Output of a DFT surrogate for possibly hypothetical materials (not first-principles results)

triclinic InPdEu (No. 1) / ML-r2SCAN / formation energy -0.76 eV/atom